Output of a DFT surrogate for possibly hypothetical materials (not simulated directly).

ML-DFT (r2SCAN) run on In₇Zn (space group Pmmm), (014) surface finished: WF = 4.0 eV